- tellurium aluminum titanium oxynitride glass (Al/(Te+Al+Ti) = 0.24, Ti/(Te+Al+Ti) = 0.15, N/(N+O) = 0.37): ML-DFT (r2SCAN) (remark: a learned potential made the glass) formation energy -1.47 eV/atom
- amorphous Sb80Ta20 oxide: ML-DFT (r2SCAN) (remark: a learned potential made the glass) formation energy -1.96 eV/atom
- Ge0.78Te0.07Se0.15 glass: ML-r2SCAN+D3 (remark: a learned potential made the glass) formation energy -0.02 eV/atom
- Al0.55Si0.3Y0.15O1.65 glass: ML-DFT (r2SCAN) (remark: a learned potential made the glass) formation energy -3.16 eV/atom
- amorphous Al56Si44 oxynitride with 22% N: ML-DFT (r2SCAN) (remark: a learned potential made the glass) formation energy -2.55 eV/atom
- Y0.55Al0.24Si0.21O1.605 glass: ML-DFT (r2SCAN) (remark: a learned potential made the glass) formation energy -3.46 eV/atom
- silicon titanium scandium oxynitride glass (Ti/(Si+Ti+Sc) = 0.3, Sc/(Si+Ti+Sc) = 0.22, N/(N+O) = 0.24): ML-DFT (r2SCAN) (remark: a learned potential made the glass) formation energy -2.61 eV/atom
- silicon tantalum oxynitride glass (Ta/(Si+Ta) = 0.08, N/(N+O) = 0.2): ML-DFT (r2SCAN) (remark: a learned potential made the glass) formation energy -2.45 eV/atom
- amorphous Ge56Ir22Al22 oxide: ML-DFT (r2SCAN) (remark: a learned potential made the glass) formation energy -2.23 eV/atom
- Al0.59Si0.31Mg0.06Sr0.04O1.605 glass: ML-DFT (r2SCAN) (remark: a learned potential made the glass) formation energy -3.06 eV/atom
- melt-quenched amorphous SiO₂-La₂O₃ (molar ratio 94.7:5.3): ML-DFT (r2SCAN) (remark: a learned potential made the glass) formation energy -2.99 eV/atom
- amorphous Sb62Al21Sc17 oxide: ML-DFT (r2SCAN) (remark: a learned potential made the glass) formation energy -2.31 eV/atom
- Mg0.34Al0.33Ti0.2Ge0.13O1.495 glass: ML-DFT (r2SCAN) (remark: a learned potential made the glass) formation energy -2.91 eV/atom
- amorphous Si65Al29Y6 oxynitride with 28% N: ML-DFT (r2SCAN) (remark: a learned potential made the glass) formation energy -2.42 eV/atom
- amorphous Ge14As8Se53S25: ML-r2SCAN+D3 (remark: a learned potential made the glass) formation energy -0.07 eV/atom
- Si–S glass (25 at.% Si and 75 at.% S): ML-r2SCAN+D3 (remark: a learned potential made the glass) formation energy -0.48 eV/atom